Machine-learning estimates, not calculations

Calculations on the B-Be pair (B_{Ge}–Be_{Ge}) in α-germanium with surrogate HSE06 hybrid DFT yield a binding energy (positive if they attract) (B_Ge(-1) + Be_Ge(-2) → B_Ge–Be_Ge(-3)) of -0.87 eV.

Calculations on the Fe-Fe pair (Fe_{i}–Fe_{i}) in 2H-moly disulfide with ML-estimated HSE06 hybrid DFT yield a binding energy (positive if they attract) (Fe_i(0) + Fe_i(0) → Fe_i–Fe_i(0)) of 0.31 eV.

With ML-HSE06 hybrid DFT, we obtain for Hf on Al's site next to interstitial Mn in wurtzite AlN in P63mc a binding energy (positive if they attract) (Hf_Al(+1) + Mn_i(+3) → Hf_Al–Mn_i(+4)) of -1.49 eV.

Calculations on the Zr-Ni pair (Zr_{Hf}–Ni_{i}) in monoclinic hafnium(IV) oxide with ML-HSE06 hybrid DFT yield a binding energy (positive if they attract) (Fermi level at mid-gap) of 0.04 eV.

With ML-estimated HSE06 hybrid DFT, we obtain for the Cu-Na pair (Cu_{Ga}–Na_{Ga}) in ZB gallium monoarsenide a binding energy (positive if they attract) (between neutral defects) of 0.52 eV.

Calculations on the Cd-Y pair (Cd_{In}–Y_{Ga}) in monoclinic InGaZnO4 (indium gallium zinc oxide) in P2/m, monoclinic (compositionally ordered alloy) with surrogate HSE06 hybrid DFT yield a binding energy (positive if they attract) (between neutral defects) of 0.13 eV.

With surrogate HSE06 hybrid DFT, we obtain for the Br-Y pair (Br_{O}–Y_{Hf}) in monoclinic HfZrO4 (hafnium zirconate) in Pc, monoclinic (compositionally ordered alloy) a binding energy (positive if they attract) (Br_O(+1) + Y_Hf(-1) → Br_O–Y_Hf(0)) of 0.32 eV.

With ML-predicted HSE06 hybrid DFT, we obtain for the Cd-Co pair (Cd_{Ga}–Co_{i}) in alpha-gallium mononitride a binding energy (positive if they attract) (Fermi level at the valence band's top) of 1.23 eV.

With estimated HSE06 hybrid DFT, we obtain for the P-Sc pair (P_{Be}–Sc_{Be}) in wurtzite beryllium monoxide a binding energy (positive if they attract) (P_Be(-1) + Sc_Be(-1) → P_Be–Sc_Be(-2)) of 2.53 eV.

Calculations on the Sr-Be pair (Sr_{La}–Be_{i}) in rhombohedral lanthanum aluminium oxide with surrogate HSE06 hybrid DFT yield a binding energy (positive if they attract) (Sr_La(-1) + Be_i(+2) → Sr_La–Be_i(+1)) of 0.5 eV.

Calculations on the Au-Zn pair (Au_{Si}–Zn_{Si}) in 4H-carborundum with ML-predicted HSE06 hybrid DFT yield a binding energy (positive if they attract) (Au_Si(0) + Zn_Si(-1) → Au_Si–Zn_Si(-1)) of 0.48 eV.

With surrogate HSE06 hybrid DFT, we obtain for the Sn-Sr pair (Sn_{Ga}–Sr_{In}) in CuAu-type GaInAs2 (compositionally ordered alloy) a binding energy (positive if they attract) (Fermi level at the valence band's top) of 0.2 eV.

With ML-estimated HSE06 hybrid DFT, we obtain for Te on P's site next to interstitial H in zinc-blende InP in F-43m a binding energy (positive if they attract) (between neutral defects) of 0.7 eV.

Calculations on the Te-Cr pair (Te_{Se}–Cr_{i}) in zinc-blende ZnSe in F-43m, cubic with estimated HSE06 hybrid DFT yield a binding energy (positive if they attract) (between neutral defects) of 0.25 eV.

Calculations on the Fe-K pair (Fe_{i}–K_{i}) in diamond cubic elemental silicon in Fd-3m, cubic with estimated HSE06 hybrid DFT yield a binding energy (positive if they attract) (Fe_i(+1) + K_i(+1) → Fe_i–K_i(+2)) of -0.2 eV.

With surrogate HSE06 hybrid DFT, we obtain for the K-Si pair (K_{B}–Si_{B}) in h-boron nitride in P63/mmc, hexagonal a binding energy (positive if they attract) (K_B(-1) + Si_B(+1) → K_B–Si_B(0)) of 1.78 eV.

Calculations on Be on In's site next to interstitial F in bixbyite In2O3 in Ia-3 with ML-predicted HSE06 hybrid DFT yield a binding energy (positive if they attract) (Fermi level at the conduction band's bottom) of -0.22 eV.

Calculations on the Be-Li pair (Be_{Zn}–Li_{Zn}) in zincite (zinc monoxide) with estimated HSE06 hybrid DFT yield a binding energy (positive if they attract) (Be_Zn(0) + Li_Zn(-1) → Be_Zn–Li_Zn(-1)) of 0.03 eV.

Calculations on the Cd-Li pair (Cd_{Mg}–Li_{i}) in B1 magnesium monoxide with ML-estimated HSE06 hybrid DFT yield a binding energy (positive if they attract) (Cd_Mg(-1) + Li_i(+1) → Cd_Mg–Li_i(0)) of 0.7 eV.

Calculations on the P-Ni pair (P_{Ge}–Ni_{i}) in alpha-quartz germanium(IV) oxide with estimated HSE06 hybrid DFT yield a binding energy (positive if they attract) (P_Ge(+1) + Ni_i(0) → P_Ge–Ni_i(+1)) of 0.14 eV.

Calculations on the Al-Na pair (Al_{Zr}–Na_{i}) in m-zirconium(IV) oxide with ML-estimated HSE06 hybrid DFT yield a binding energy (positive if they attract) (Fermi level at mid-gap) of 0.98 eV.

Calculations on the Cl-N pair (Cl_{Sb}–N_{i}) in zinc-blende gallium(III) antimonide in F-43m, cubic with surrogate HSE06 hybrid DFT yield a binding energy (positive if they attract) (Cl_Sb(+2) + N_i(-1) → Cl_Sb–N_i(+1)) of 1.4 eV.

Calculations on the Mg-Sb pair (Mg_{Sn}–Sb_{Sn}) in α-tin(II) oxide in P4/nmm, tetragonal with estimated HSE06 hybrid DFT yield a binding energy (positive if they attract) (Fermi level at the conduction band's bottom) of 0.5 eV.

Calculations on the Li-Ta pair (Li_{Ga}–Ta_{Ga}) in beta-gallium sesquioxide with ML-estimated HSE06 hybrid DFT yield a binding energy (positive if they attract) (Li_Ga(-1) + Ta_Ga(+2) → Li_Ga–Ta_Ga(+1)) of 1.33 eV.